Values estimated by a neural network for possibly hypothetical materials (not calculations)

formula; symmetry; system; method; remark; result
crystalline TiZrC2 gate on a-HfO2; -; -; ML-DFT (r2SCAN); "a learned potential made the glass; this method failed a lab check"; effective work function of the metal on the dielectric 4.7 eV
A15 W; -; isolated Sn solute atom; ML-DFT (r2SCAN); -; solution energy relative to the elemental solute 1.6 eV
Nb7Ir45; C2/m; (11-2) surface; ML-DFT (r2SCAN); -; E_vac − EF 5.2 eV
Fm-3m Pt(100) deposited on P6/mmm Li3N(11-20); -; -; ML-r2SCAN+rVV10; this method failed a lab check; work of separation per unit area 2.8 J/m2
RhGeTe3; R-3, No. 148; hydrogen at an interstitial site; ML-r2SCAN+rVV10 with HSE06 band edges; further charges may be stable; (−1/0) level relative to the valence band maximum 0.3 eV
Ce(001) bonded to baddeleyite-structured ZrO2(−111); -; -; ML-r2SCAN+rVV10 with HSE06 band edges; -; Schottky barrier height for electrons 0.9 eV
SnHfRb2K6O8; Pc, No. 7; -; ML-DFT (r2SCAN); -; mean κ_lat at 300 K with no phonon–isotope scattering (r2SCAN phonon BTE) 0.8 W m-1 K-1
P2O5; P4/n; -; ML-hybrid DFT (HSE06); -; predicted Eg 7.1 eV
H-doped hcp-Co at 800 K; -; -; ML-DFT (r2SCAN); -; grain boundary segregation free energy -0.2 eV
PbNa6O5; I4mm, No. 107; at 300 K; ML-DFT (r2SCAN); -; lattice thermal conductivity without isotope scattering 3.0 W m-1 K-1
CoRh4; Cmmm; (010) surface; ML-DFT (r2SCAN); -; E_surf 2.4 J/m2
SnNdSb3O8; P-43m, No. 215; -; ML-DFT (r2SCAN); -; valence-band hole effective mass 5 m₀
YBiO3; Pnma; N on O's site, in the growth that favours it most; ML-r2SCAN with HSE06 band edges; further charges may be stable; formation energy ΔEf with the Fermi level at the center of the bandgap 2.7 eV
Li2ZnGa; F-43m; (110) surface; ML-DFT (PBEsol); -; E_surf 1.0 J/m2
(11-1)-oriented SnZn2As3 surface; Cc, No. 9; -; ML-RPBE; -; E_vac − EF 4.8 eV
TaCaNa2As3; Pnma, No. 62; -; ML-r2SCAN+rVV10; -; mean κ_lat at 300 K with no phonon–isotope scattering (r2SCAN phonon BTE) 1.6 W m-1 K-1
NiSb2 on Ge(001); -; -; ML-DFT (r2SCAN); -; specific interface energy γi 0.8 J/m2
Ni3Ca5O8; R-3m, No. 166; -; ML-r2SCAN+U; -; valence-band hole effective mass 2.9 m₀
SnIn2S4; C2/m, No. 12; -; ML-DFT (r2SCAN); -; shear modulus 24 GPa
ReGdO3; R3c, No. 161; -; ML-DFT (r2SCAN); -; shear modulus 56 GPa
MgHg2Te3; Cmc21, No. 36; tellurium monovacancy, in the growth that favours it most; ML-r2SCAN with HSE06 band edges; further charges may be stable; formation energy ΔEf with the Fermi level at the center of the bandgap 1.4 eV
PbSnO3/LaYO3 on SrHf0.25Ti0.75O3(001); -; -; an ML model of a dielectric-dependent hybrid + SOC; this method failed a lab check; valence band offset (PbSnO3 relative to LaYO3) 0.5 eV
bilayer Sr2N; -; -; ML-r2SCAN+rVV10; this method failed a lab check; separation energy per unit area 0.47 J/m2
ScLiF4; P213, No. 198; -; ML-DFT (r2SCAN); -; electron effective mass m* 24 m₀